formula, space group, method, remark, result
amorphous Ge39Sb9Se52, -, ML-r2SCAN+D3, a learned potential made the glass, formation energy -0.1 eV/atom
rhombohedral B6Ba11Lu2O28Pd, R-3, ML-HSE06, -, predicted band gap 2.1 eV